Estimated by a model fitted to DFT

## 4H-SiC (P63mc), Ga on the C sublattice directly beside Ru at a site normally held by C
estimated HSE06 results
remark: shallow levels aren't counted
position of the +3/+2 level above the VBM: 0.91 eV